However they are worded, all statements below give machine-learned estimates of the named method's results, not calculations or measurements. Some random noise has been added.

Next is an interstitial zinc atom at the buried interface of gold (fcc)-covered silicon(110) (remark: an idealized interface), where surrogate r2SCAN puts the bulk-to-interface segregation energy at -3.0 eV.
Property: work of adhesion (energy per area to part the interface into relaxed surfaces, leaving the impurity where the energy is lower); system: the copper(111)/Nb-terminated niobium diboride (0001) interface with 5.3e14 atoms/cm² of nitrogen (remark: not checked against measurements); surrogate r2SCAN value: about 2.62 J/m^2.
Surrogate HSE06 puts the E_bind (positive means attraction) for neutral defects for a complex of tungsten incorporated on the titanium sublattice and tungsten incorporated on the titanium sublattice in rutile TiO2 (P4_2/mnm) at -0.1 eV.
When an interstitial nickel atom at the boundary between silicon(001) and a film of palladium monogermanide (remark: an idealized interface) is treated with surrogate r2SCAN, the segregation energy (energy change on moving the dopant from inside the semiconductor to its most stable interface site) is -1.1 eV.
For an interface between a-Al2Ti2O7 and silicon(001) containing gallium occupying one Si site (remark: an idealized interface; a learned potential made the glass), the segregation energy (final minus initial energy as the dopant leaves the semiconductor interior for the best interface site) at the surrogate r2SCAN level of theory is about -0.16 eV.
Q: What is the surrogate HSE06 binding energy (positive if they attract) (between neutral defects) for N on C's site next to P on C's site in 3C-SiC (F-43m)? A: about 1.89 eV.
The table lists the surrogate HSE06 binding energy Eb for neutral defects (positive means attraction) for interstitial Cu next to interstitial W in CaF2 (Fm-3m) as -0.8 eV.
